A fitted model's guesses for materials that may not exist.

Te(RuO3)2 (P21/c) by ML-r2SCAN meta-GGA (remark: without LO-TO splitting) → highest optical phonon frequency at Γ 718 1/cm